Surrogate-model predictions

ZnSnF6(01-12) [R-3] deposited on CuGaS2(103) [I-42d] was studied in estimated r²SCAN+rVV10, where its work of separation equals 0.42 J/m².
Within estimated r²SCAN+rVV10, InGaO3(0001) [P63/mmc] deposited on Ba3V2O8(0001) [R-3m] is found to have a work of separation of 0.62 J/m².
Within estimated r²SCAN+rVV10, GeS(100) [Pnma] deposited on Te2SO7(110) [Pmn21] is found to have a work of separation of 0.32 J/m².
I4/m Zr5Te4(110) on Pnnm CuSe2(001) was studied in estimated r²SCAN+rVV10, where its work of separation equals 1.35 J/m².
Within estimated r²SCAN+rVV10, P-3m1 PtSe2(0001) on Pn-3m SiC2N4(110) (remark: this method failed a lab check: work of separation) is found to have a work of separation of 0.15 J/m².
Within estimated r²SCAN+rVV10, NbB2(10-11) [P6/mmm] deposited on Pa(110) [I4/mmm] is found to have a work of separation of 3.59 J/m².
Ni(001) on scheelite-type PbWO4(001) was studied in estimated r²SCAN+rVV10 (remark: this method failed a lab check: a work of adhesion's change between two substrates), where its work of separation equals 1.34 J/m².
Be(0001) on bismite-type Bi2O3(−101) was studied in estimated r²SCAN+rVV10 (remark: this method failed a lab check: a work of adhesion's change between two substrates), where its work of separation equals 1.53 J/m².
Within estimated r²SCAN+rVV10, SrHg(110) [Pm-3m] deposited on RuAs2(010) [Pnnm] (remark: this method failed a lab check: work of separation) is found to have a work of separation of 1.68 J/m².
Within estimated r²SCAN+rVV10, NbGe2(10-10) [P6222] deposited on SrGd2O4(001) [Pnma] (remark: this method failed a lab check: work of separation) is found to have a work of separation of 1.59 J/m².
CuPd(110) on Ti-terminated 312 MAX-type Ti3AlC2(0001) was studied in estimated r²SCAN+rVV10 (remark: this method has passed no lab check, and failed one on pairs that react), where its work of separation equals 4.7 J/m².
Fd-3m MgCu2(111) on Pm-3m LaMg(111) was studied in estimated r²SCAN+rVV10, where its work of separation equals 2.49 J/m².